Approximate values from a learned model for possibly hypothetical materials.

[ML-DFT-HSE06] monoclinic C11H12F2N4O3 (P21, monoclinic): estimated VBM–CBM gap = 4.39 eV